Q: What does ML-HSE06+D3 give for Tl$_2$O (dithallium oxide) (space group P$\bar{3}$m1)?
A: The volume is 21.9 Å³ per atom.

Q: What does ML-r2SCAN+rVV10 give for Y8MgCrP7N2 (space group P-6m2)?
A: The density of states at the Fermi level is 0.155 per eV per atom.